Surrogate-model predictions

ML-estimated r²SCAN+rVV10 gives YZn(100) (Pm3̄m) deposited on SmRh(100) (Pm3̄m) a work per unit area to separate the interface into two free surfaces of 4.35 J/m^2.
ML-estimated r²SCAN+rVV10 gives NiAl(110) (Pm3̄m) deposited on CoPt(001) (P4/mmm) a work per unit area to separate the interface into two free surfaces of 3.88 J/m^2.
ML-estimated r²SCAN+rVV10 predicts that TiN(001) in contact with MgCO₃(101̄4) (remark: this method failed a lab check: a work of adhesion's change between two substrates) has a reversible work per unit area to separate the interface into two free surfaces of 0.63 J/m^2.
ML-estimated r²SCAN+rVV10 gives Ti(0001) (P6₃/mmc) deposited on Cu(110) (Fm3̄m) a work per unit area to separate the interface into two free surfaces of 4.12 J/m^2.
ML-estimated r²SCAN+rVV10 predicts that In(001) (I4/mmm) deposited on K₂PtS₂(011) (Immm) (remark: this method failed a lab check: work of separation) has a work per unit area to separate the interface into two free surfaces of 0.46 J/m^2.
ML-estimated r²SCAN+rVV10 gives Zn(101̄0) (P6₃/mmc) deposited on CuAl₂(101) (I4/mcm) a work per unit area to separate the interface into two free surfaces of 2.09 J/m^2.
ML-estimated r²SCAN+rVV10 predicts that Fe₃Al(100) (Fm3̄m) deposited on NiB(010) (Cmcm) has a work per unit area to separate the interface into two free surfaces of 4.35 J/m^2.
ML-estimated r²SCAN+rVV10 gives C2/m Nb2Se(001) on R-3m SrZrN2(10-14) (remark: this method failed a lab check: work of separation) a work per unit area to separate the interface into two free surfaces of 1.44 J/m^2.
ML-estimated r²SCAN+rVV10 predicts that BiTi₈O₇(010) (Cmmm) deposited on HfSe₃(101) (P2₁/m) (remark: this method failed a lab check: work of separation) has a work per unit area to separate the interface into two free surfaces of 0.74 J/m^2.
ML-estimated r²SCAN+rVV10 gives Ir(001) in contact with V-terminated SrVO₃(001) (remark: this method has passed no lab check, and failed one on pairs that react) a reversible work per unit area to separate the interface into two free surfaces of 2.18 J/m^2.
ML-estimated r²SCAN+rVV10 gives Pm-3m ZrIr3(111) on P63/mmc K3Bi(0001) (remark: this method failed a lab check: work of separation) a work per unit area to separate the interface into two free surfaces of 1.35 J/m^2.
ML-estimated r²SCAN+rVV10 gives Pt₃Si(111̄) (C2/m) deposited on MoS₂(0001) (R3m) (remark: this method failed a lab check: work of separation) a work per unit area to separate the interface into two free surfaces of 1.14 J/m^2.